# Predictions of a model fitted to DFT for real and hypothetical materials (not simulated directly)

Compound	Method	Remark	Static dielectric constant
Ga0.86As0.14 metallic glass	ML-r2SCAN	a learned potential made the glass	19.2
a-Hf0.71Ba0.25La0.04O1.73	ML-r2SCAN	a learned potential made the glass	16.9
amorphous Hf53Zn24Sr23 oxide	ML-r2SCAN	a learned potential made the glass	16.3
a-Zr0.47Si0.42Li0.11O1.84	ML-r2SCAN	a learned potential made the glass	11.5